Rough figures, taken from calculations and perturbed at random

With approximate HSE06, we obtain for N on O's site next to interstitial F in monoclinic HfO2 (space group P21/c) (remark: N_O–F_i(0) can rearrange into a lower defect; N_O–F_i can rearrange into a lower defect) a (0/2-) transition level above the valence band of 2.34 eV.